Estimates, from a fitted model

# ML-estimated characteristic Debye temperature [K]; ML-estimated hardness [GPa]; ML-estimated linear thermal expansion coefficient [10⁻⁶ K⁻¹]
Ca2Mn2CuAs2O2: 281 4.8 16
LaK4B12: 587 12 13
Ir0.637Rh0.273Se2: 241 4.5 10
Sr2Mn2CdP2O2: 278 4.9 15
Fmmm Eu2Ge3Zn: 253 3.4 15
LuNi3: 317 5.4 12
ZnSnP: 280 3.8 12
Os0.81Zn0.19O2: 441 12 5.2
NaCs3Sb2Br10: 132 0.61 35
Be3Rh: 633 10 10
TiRe2: 328 12 6.2
Ga4Gd: 275 2.9 17
YSi2Pd: 389 6.0 12
Se3Tb: 206 2.0 14
GePPt5: 223 4.1 11
Cu2SnO3: 319 4.5 6.6
CuRh2Se3.92Te0.08: 196 3.1 10
Ir0.8736Rh0.0364Se2: 246 4.7 9
Zr2TlPd: 236 3.9 11
BaCo2Sb2: 247 3.8 14
Zr(WSe4)2: 166 2.1 11
CdBi1.2Fe0.8O6: 325 5.4 7.7
Fm-3m LuCuPd2: 270 3.5 14
Ca2Mn2PbO6 (Pccn, orthorhombic): 418 6.4 12